Machine-learning estimates, not calculations

orthorhombic Ni<sub>3</sub>B (010)/trigonal Se (10-10) interface by ML-r2SCAN+rVV10 (remark: this method failed a lab check: work of separation) → interfacial work of separation 3.41 J/m2